Values estimated by a neural network for materials that may not exist

ML-HSE predicts that Mg$_{2}$ZrSiO$_{6}$ in R3, #146 has a high-frequency dielectric constant of 3.50.
ML-r²SCAN gives the (101) surface of Pb$_{2}$TiTcO$_{6}$ in C2/m, #12 an ionization potential (IP) of 4.22 eV.
ML-r²SCAN gives the (101) surface of FeB-type LaCu a surface energy σ of 0.92 J m⁻².
ML-r²SCAN gives a dilute Ba solute in Mo in Im-3m a solution enthalpy referenced to the pure solute element of 6.23 eV.